Q: What does ML-DFT-r2SCAN give for glassy Zr₁₃.₄Al₁₁.₃Si₇.₇Hf₂.₈O₆₄.₈ (remark: a learned potential made the glass)?
A: The static dielectric constant is 12.9.

Task: estimate the ML-DFT-r2SCAN result for a (010)-oriented surface of monoclinic CoCa₂Ge₂ (space group C2/m).
Answer: surface energy 1.07 J/m²

Task: estimate the ML-DFT-HSE06 result for trigonal SnInScF₆ (space group P3m1).
Answer: estimated band gap 4.15 eV

Q: What does ML-DFT-r2SCAN give for cubic ZnNiRuHf (space group F-43m)?
A: The plasma frequency is 2.60 eV.